Estimated by a model fitted to DFT

Within ML-r²SCAN+rVV10, Pm-3m HfRu(110) on top of Cmcm NbB(001) is found to have a work of separation of 4.82 J/m².

Within ML-r²SCAN+rVV10, Pmmn TaNi3(010) on top of C2/m TiO(001) is found to have a work of separation of 3.66 J/m².

P6/mmm LaCu2(0001) on top of P63mc ZnO(0001)A was studied in ML-r²SCAN+rVV10 (remark: this method failed a lab check: work of separation), where its work of separation equals 3.36 J/m².

Within ML-r²SCAN+rVV10, Cr(110) in contact with X1 oxyorthosilicate-type La2SiO5(−101) (remark: this method failed a lab check: a work of adhesion's change between two substrates) is found to have a work of separation of 1.46 J/m².

Pm-3m CoAl(110) on top of P4/mmm NbIr(110) was studied in ML-r²SCAN+rVV10, where its work of separation equals 5.04 J/m².

I4/mmm K2MgH4(001) on I-42m Cu2ZnGeSe4(001) was studied in ML-r²SCAN+rVV10, where its work of separation equals 0.79 J/m².

Within ML-r²SCAN+rVV10, Pm-3m Fe4N(100) on top of I41md NbP(001) is found to have a work of separation of 4.3 J/m².

Pmmn RuB2(110) on top of Pnma La2TiO5(001) was studied in ML-r²SCAN+rVV10 (remark: this method failed a lab check: work of separation), where its work of separation equals 2.01 J/m².

Within ML-r²SCAN+rVV10, I4/mmm MoSi2(101) on top of P63mc BeO(11-20) (remark: this method failed a lab check: work of separation) is found to have a work of separation of 0.53 J/m².

Within ML-r²SCAN+rVV10, Fddd TiGe2(010) on P-6m2 TaN(10-10) is found to have a work of separation of 1.39 J/m².

Within ML-r²SCAN+rVV10, Pmmn Cu3Ge(001) on Immm Ti3B4(001) is found to have a work of separation of 3.22 J/m².

Within ML-r²SCAN+rVV10, Pm-3m LaSn3(100) on Fd-3m HfW2(100) is found to have a work of separation of 3.5 J/m².

P-62m Pt2Ge(10-11) on Pm-3m RuAl(100) was studied in ML-r²SCAN+rVV10, where its work of separation equals 4.37 J/m².

Within ML-r²SCAN+rVV10, Pm-3m ErMg(111) on top of Fm-3m BaO(100) (remark: this method failed a lab check: work of separation) is found to have a work of separation of 1.28 J/m².

I4/mmm Sr4P2O(101) on Fd-3m C(111) was studied in ML-r²SCAN+rVV10, where its work of separation equals 1.78 J/m².

Fm-3m LaS(100) on top of R-3m KErTe2(10-14) was studied in ML-r²SCAN+rVV10 (remark: this method failed a lab check: work of separation), where its work of separation equals 0.78 J/m².

Pn-3m Ag2O(110) on top of P21/m ZrSe3(001) was studied in ML-r²SCAN+rVV10, where its work of separation equals 0.77 J/m².

Within ML-r²SCAN+rVV10, P-3m1 TiTe2(0001) on top of Cmcm BaPdS2(010) (remark: this method failed a lab check: work of separation) is found to have a work of separation of 0.42 J/m².

P63/mmc LiO(10-12) on top of F-43m HoNiSb(110) was studied in ML-r²SCAN+rVV10, where its work of separation equals 3.31 J/m².

4H SiC(0001)B on Pnnm OsAs2(010) was studied in ML-r²SCAN+rVV10, where its work of separation equals 3.32 J/m².

Fm-3m RbI(100) on top of Fm-3m MgS(100) was studied in ML-r²SCAN+rVV10, where its work of separation equals 0.28 J/m².

Within ML-r²SCAN+rVV10, P6/mmm ThIr5(0001) on top of P-6m2 MoC(10-10) is found to have a work of separation of 5.08 J/m².

Fe(110) in contact with SiO2(0001) (quartz type) was studied in ML-r²SCAN+rVV10 (remark: this method failed a lab check: a work of adhesion's change between two substrates), where its work of separation equals 0.37 J/m².

Within ML-r²SCAN+rVV10, Fm-3m Yb(111) on top of Fddd InOF(100) (remark: this method failed a lab check: work of separation) is found to have a work of separation of 3.13 J/m².